Estimated by a model fitted to DFT

{"compound": "4H-SiC", "system": "iodine–oxygen defect pair (I_Si–O_i)", "method": "ML-estimated hybrid DFT (HSE06)", "remark": "shallow levels aren't counted", "(+1/0) thermodynamic transition level above the valence band edge [eV]": 2.17}
{"compound": "wurtzite GaN", "space_group": "P63mc, #186", "system": "zinc–iron defect pair (Zn_Ga–Fe_i)", "method": "surrogate hybrid DFT (HSE06)", "remark": "shallow levels aren't counted", "(+1/0) thermodynamic transition level above the valence band edge [eV]": 1.54}
{"compound": "sapphire (Al2O3)", "system": "chlorine–carbon defect pair (Cl_O–C_i)", "method": "estimated hybrid DFT (HSE06)", "remark": "shallow levels aren't counted", "(+5/+3) thermodynamic transition level above the valence band edge [eV]": 1.72}
{"compound": "wurtzite AlN", "space_group": "P63mc, #186", "system": "vacancy–nitrogen defect pair (V_Al–N_i)", "method": "estimated hybrid DFT (HSE06)", "remark": "shallow levels aren't counted", "(+2/+1) thermodynamic transition level above the valence band edge [eV]": 1.03}
{"compound": "monoclinic HfO2", "space_group": "P21/c", "system": "Na on Hf's site next to interstitial C", "method": "surrogate hybrid DFT (HSE06)", "remark": "shallow levels aren't counted", "(-1/-2) thermodynamic transition level above the valence band edge [eV]": 3.73}
{"compound": "alpha-quartz SiO2", "space_group": "P3221", "system": "Ga on O's site next to Ga on Si's site", "method": "ML-hybrid DFT (HSE06)", "remark": "shallow levels aren't counted", "(0/-1) thermodynamic transition level above the valence band edge [eV]": 5.31}
{"compound": "C", "space_group": "Fd-3m, #227", "system": "tellurium–vacancy defect pair (Te_C–V_C)", "method": "ML-predicted hybrid DFT (HSE06)", "remark": "shallow levels aren't counted", "(+1/0) thermodynamic transition level above the valence band edge [eV]": 1.87}